Estimates, from a fitted model

Columns: ML-estimated highest phonon frequency [cm⁻¹]; ML-estimated formation enthalpy [eV/atom]; ML-estimated θ_D [kelvin]
BaNb2Bi2O9 | 848 -2.4 349
CoClO | 723 -1.0 292
K2TiN2 | 826 -0.9 364
MnSnSe3 | 243 -0.59 189
GaCoO3 | 707 -1.8 573
Er0.8Pr0.2 | 132 -0.08 174
Y2Li0.8Cu0.2O4 | 693 -3.3 470
PtAg(PS3)2 | 606 -0.33 192
RbSeF5 | 616 -2.2 180
LiSbOF4 | 869 -2.5 316
SrGa2P2 | 342 -0.8 360
Zr2GaS | 359 -1.2 362
MgAsSe3 | 333 -0.63 211
GdAg3S3 | 292 -0.9 198
Rb3GdCl6 | 250 -2.4 168
MnCrO2 | 518 -2.0 481
Li3BiAs2O8 | 908 -1.8 379
CsCdP | 245 -0.46 193
LuCu4P5H2O19 | 1821 -2.1 450
Tm(TlS)3 | 284 -1.0 148
SmSbO4 (samarium orthoantimonate) (C2/c) | 753 -2.7 426
SrZr(GeO3)3 | 911 -2.6 430
Rb2Au2Cl6 | 320 -1.1 134
Sr2Ag3(MoO)2 | 399 -0.9 249
Sn0.8B0.2O2 | 1149 -2.0 488
MnC2H6O4F2 (C2/c) | 3271 -1.3 345
Ba2CuSn3 | 177 -0.63 220
TiGeSe4 | 335 -0.77 226
Hf0.16Zr0.84P | 379 -1.5 425
Bi1.4Sb0.6Se3 | 199 -0.27 170
Li2WO3 | 715 -2.2 505
Hf0.25Mo0.75S2 | 443 -1.1 298